Task: estimate the ML-hybrid DFT (HSE06) result for BeCr4N2Se (#29).
Answer: estimated band gap 0.1 eV

Task: estimate the ML-hybrid DFT (HSE06) result for C14H8Te2 (#14).
Answer: estimated band gap 2.9 eV